Surrogate-model predictions

monoclinic HfO2 (P21/c), Cd_Hf-V_Hf pair; ML-estimated HSE06 (remark: shallow levels aren't counted); transition level above valence band (-4/-6): 2.65 eV